Fm-3m Cu(110) on I41/a CaZnF4(112) | ML-r²SCAN+rVV10 with HSE06 band edges (remark: this method failed a lab check) | φBn 2.17 eV
NiSi(001) (Pnma) on Sr2TiO4(001) (I4/mmm) | ML-r²SCAN+rVV10 with HSE06 band edges (remark: this method failed a lab check) | φBn -0.01 eV
Ni3N(0001) (P6322) on ZrS2(0001) (P-3m1) | ML-r²SCAN+rVV10 with HSE06 band edges (remark: this method failed a lab check) | φBn 0.25 eV
Fe(100) (Im-3m) on CdAs2(100) (I4122) | ML-r²SCAN+rVV10 with HSE06 band edges (remark: this method failed a lab check) | φBn 0.15 eV
IrO2(100) (P42/mnm) on MgSiN2(010) (Pna21) | ML-r²SCAN+rVV10 with HSE06 band edges (remark: this method failed a lab check) | φBn 3.69 eV
FeB(110) (Pnma) on SrTiO3(110) (Pm-3m) | ML-r²SCAN+rVV10 with HSE06 band edges (remark: this method failed a lab check) | φBn 0.22 eV
Gd2BiO2(103) (I4/mmm) on AgLaOS(001) (P4/nmm) | ML-r²SCAN+rVV10 with HSE06 band edges (remark: this method failed a lab check; 4f levels left out) | φBn 1.05 eV
I4/mmm MoSi2(001) on C2/c Y2SiO5(10-1) | ML-r²SCAN+rVV10 with HSE06 band edges (remark: this method failed a lab check) | φBn 2.04 eV
RhSi(100) (P213) on SrAu2O4(101) (I41/a) | ML-r²SCAN+rVV10 with HSE06 band edges (remark: this method failed a lab check) | φBn 1.12 eV
WC(10-10) (P-6m2) on GeSe(100) (Pnma) | ML-r²SCAN+rVV10 with HSE06 band edges (remark: this method failed a lab check) | φBn 0.84 eV
TaS3(10-2) (P21/m) on AlInAs2(100) (P-4m2) [zincblende (110)] | ML-r²SCAN+rVV10 with HSE06 band edges (remark: this method failed a lab check) | φBn 0.89 eV
VRh3(110) (Pm-3m) on CeO2(110) (Fm-3m) | ML-r²SCAN+rVV10 with HSE06 band edges (remark: this method failed a lab check) | φBn 0.72 eV
Ti9Se2(100) (Pbam) on Sr3P4(100) (Fdd2), lattice match 3 | ML-r²SCAN+rVV10 with HSE06 band edges (remark: this method failed a lab check) | φBn 0.42 eV
Hf3Si2(100) (P4/mbm) on BaCO3(100) (Pnma) | ML-r²SCAN+rVV10 with HSE06 band edges (remark: this method failed a lab check) | φBn 1.77 eV
CaAg(010) (Cmcm) on CaF2(111) (Fm-3m), lattice match 3 | ML-r²SCAN+rVV10 with HSE06 band edges (remark: this method failed a lab check) | φBn 1.46 eV
Pnma Ir2Si(001) on F-43m GaSb(110), fit 2 | ML-r²SCAN+rVV10 with HSE06 band edges (remark: this method failed a lab check) | φBn 0.38 eV